Surrogate-model predictions for known or invented materials (not calculations):

When the β-In0.25Ga1.75O3–β-Al1.25In0.25Ga0.5O3 heterointerface, (−201) orientation, at the in-plane lattice constant of β-AlIn0.25Ga0.75O3 is calculated with an ML model of a dielectric-dependent hybrid + spin-orbit coupling (remark: this method failed a lab check), the valence band discontinuity ΔE_v (positive if higher in β-In0.25Ga1.75O3) is 0.3 eV.
We ran ML-PBEsol+U, on the structure from r2SCAN+U on monoclinic CuPrO4 (P21/c, #14) and found that its high-frequency dielectric constant is 10.
We ran ML-DFT (r2SCAN) on Bi in W at 400 K and found that its ΔG_seg (bulk → GB) is -2.3 eV.
When rhombohedral Ag4Zr3Y (R-3m, #166) is calculated with ML-DFT (r2SCAN), the rigidity modulus is 27 GPa.
We ran ML-DFT (r2SCAN) on rhombohedral Al2MgLa4SiO12 (R-3, #148) (remark: without LO-TO splitting) and found that its highest-frequency Γ mode without LO–TO splitting is 784 1/cm.
When tetragonal AgRuY2C (P4/mmm, #123) is calculated with ML-DFT (r2SCAN), the ΔH_f is -0.4 eV per atom.
We ran an ML model of the study of adsorption in HSE06+D4 (starting from r2SCAN's structures) on the (110) tetragonal NbTi2N3 surface (I4/mmm, #139) and found that its energy of adsorption of hydrogen from D4-corrected HSE06 is -0.1 eV.
We ran ML-hybrid DFT (HSE06) on As vacancy in LaAl2As3 (Cc) (remark: further charges may be stable) and found that its (−/0) acceptor level above the valence band is 1.0 eV.